Crystal & Functional & Remark & Work of separation [J/m²] \\
\hline
Tl(0001) on In2O3(110) (bixbyite structure) & ML-r2SCAN+rVV10 & this method failed a lab check & 1.03 \\
anatase-type TiO2(001)/Na(110) interface & ML-r2SCAN+rVV10 & this method failed a lab check & 1.29 \\
Cu3Au(111) on Al2SiO5(101) (andalusite structure) & ML-r2SCAN+rVV10 & this method failed a lab check & 0.68 \\
Al-terminated V2AlC(0001)/Ir(111) interface & ML-r2SCAN+rVV10 & this method failed a lab check & 4.94 \\
W-terminated W2B(001)/Ga(010) interface & ML-r2SCAN+rVV10 & this method failed a lab check & 3.66 \\
Cu3Au(111) on TiSi2(001) (C54 structure) & ML-r2SCAN+rVV10 & this method failed a lab check & 2.93 \\
CuZn(110) on MgAl2O4(001) (spinel structure) & ML-r2SCAN+rVV10 & this method failed a lab check & 0.58 \\
CoSi(001)/RuAl(110) interface & ML-r2SCAN+rVV10 & this method failed a lab check & 3.94 \\
CoSi(110)/Ce(111) interface & ML-r2SCAN+rVV10 & this method failed a lab check & 3.26 \\
NaCl(001)/Pb(001) interface & ML-r2SCAN+rVV10 & this method failed a lab check & 0.22 \\
Pd2Si(0001)/Au(111) interface & ML-r2SCAN+rVV10 & this method failed a lab check & 2.43 \\
Li2CO3(001)/CoAl(110) interface & ML-r2SCAN+rVV10 & this method failed a lab check & 0.33 \\
Nb2O5(111)/Re(0001) interface & ML-r2SCAN+rVV10 & this method failed a lab check & 1.54 \\
ZrSiO4(100)/Al(001) interface & ML-r2SCAN+rVV10 & this method failed a lab check & 0.81 \\
Ta2O5(110)/Rh(001) interface & ML-r2SCAN+rVV10 & this method failed a lab check & 1.50 \\
La2SiO5(−101)/Zn(0001) interface & ML-r2SCAN+rVV10 & this method failed a lab check & 0.70 \\